{"compound": "Ra3Mn2V4O14F2", "space_group": "C2/m", "system": "300 K", "method": "ML-r2SCAN+U", "lattice thermal diffusivity (D_lat) [mm²/s]": 0.66}
{"compound": "OsAsS", "space_group": "P2_1", "method": "ML-r2SCAN+rVV10", "Young's modulus E [GPa]": 321}
{"compound": "Lu4Co7Ge6", "space_group": "Im-3m", "method": "ML-r²SCAN", "interband imaginary permittivity ε″ at 2 eV": 25.6}
{"compound": "In0.25Al0.5625Ga0.1875As/In0.4375Al0.5625As0.875Sb0.125 heterostructure, strained to AlAs0.6875Sb0.3125 (001)", "method": "ML-HSE06 + spin-orbit coupling", "predicted band gap E_g of the first layer [eV]": 1.63}
{"compound": "SrSn2ZnSi", "space_group": "I-4m2", "method": "ML-r²SCAN", "Poisson's ratio σ": 0.405}
{"compound": "BiGeBS4", "space_group": "P2_1", "method": "ML-r2SCAN+rVV10 and r2SCAN", "maximum shear piezoelectric charge constant [pC/N]": 19.7}
{"compound": "C10H6I4F2CuN2", "space_group": "C2/c", "method": "ML-r2SCAN+rVV10", "density [g/cm3]": 3.25}
{"compound": "Rb3FeH6", "space_group": "Fm-3m", "method": "ML-r2SCAN shifted to the HSE06 gap", "threshold energy for direct absorption of 10 per micrometer [eV]": 5.86}
{"compound": "PdInSi", "space_group": "Imma", "method": "ML-r²SCAN", "product of bulk resistivity and mean free path (ρ_0λ) along the optimal axis [×10⁻¹⁶ Ω m²]": 12.2}
{"compound": "Rb3BN2", "space_group": "P4_2/mnm", "method": "ML-r2SCAN shifted to the HSE06 gap", "ideal solar conversion efficiency of a 0.5 micron thick PV cell without phonon-assisted absorption [%]": 2.3}
{"compound": "ordered Sn0.5Ge0.5F3", "space_group": "R-3", "method": "ML-r2SCAN shifted to the HSE06 gap", "reciprocal dispersive power": 35.1}
{"compound": "ordered Hf3In0.25Al0.75", "space_group": "P4/mmm", "method": "ML-r²SCAN", "λ_dip (reflectance) [nm]": 570}
{"compound": "ordered Mg0.25Cd0.5Zn0.25O", "space_group": "Imma", "system": "N substitutional on O (N_O)", "method": "ML-r2SCAN, against HSE06's band edges", "depth of the deepest CTL from the closest band edge [eV]": 0.83}
{"compound": "Sr2InVO6", "space_group": "P-4", "method": "ML-r²SCAN", "average phonon frequency [cm⁻¹]": 313}
{"compound": "La2O2S(01-11)/BeO(11-20)", "method": "ML-r2SCAN+rVV10 with HSE06 band edges", "band offset CBM(film) − CBM(substrate) [eV]": -3.62}
{"compound": "Ir5Zn2GaSi2", "space_group": "P4/mbm", "method": "ML-r²SCAN", "interband imaginary permittivity ε″ at 1.5 eV": 20.8}
{"compound": "ZnIrLa", "space_group": "P-62m", "method": "ML-r²SCAN", "D(E_F) with spin-orbit interaction [per eV per atom]": 0.482}
{"compound": "Y4Au9Al13", "space_group": "P-6m2", "method": "ML-r²SCAN", "interband imaginary permittivity ε″ at 0.75 eV": 56}
{"compound": "Ta3MnAl2", "space_group": "R-3", "method": "ML-r²SCAN", "ε_1 at 633 nm": 4.7}
{"compound": "NbIrS4", "space_group": "Pmn2_1", "method": "ML-r2SCAN+rVV10", "single-crystal elastic constant C12 [GPa]": 51}
{"compound": "HfOS (hafnium oxysulfide)", "space_group": "P2_13", "method": "ML-r²SCAN", "lower limit of lattice thermal conductivity [W/m·K]": 0.99}
{"compound": "NbPd2Ag", "space_group": "P4/mmm", "method": "ML-r²SCAN", "solar absorptance of an opaque sample [%]": 34.6}
{"compound": "ordered CaSn0.25Ge0.75", "space_group": "Pmm2", "method": "ML-r²SCAN", "formation enthalpy with spin-orbit coupling [eV/atom]": -0.71}
{"compound": "ordered CuGeSb0.5P1.5", "space_group": "C2", "method": "ML-r²SCAN", "vibrational free energy at 298 K [meV/atom]": -9}